Estimated by a model fitted to DFT

According to surrogate HSE06, a single B atom replacing Hf and interstitial Li side by side in monoclinic HfO2 (P21/c) has a binding energy (positive if they attract) (between neutral defects) of 5.94 eV.
At the surrogate HSE06 level, Ge on Ga's site next to Ta on Ga's site in wurtzite GaN shows a neutral binding energy of 0.08 eV.